V2SiO5 [I41/amd], (001) face by ML-DFT (r2SCAN) -> ionization energy 4.66 eV
Ga2MoO6 [C2], (001) face by ML-DFT (r2SCAN) -> ionization energy 8.34 eV
Fe2RhO3F3 [P21/c], (131) face by ML-r²SCAN+rVV10 -> ionization energy 6.21 eV
Ra2AsBr [R-3m], (01-15) face by ML-r²SCAN+rVV10 -> ionization energy 3.05 eV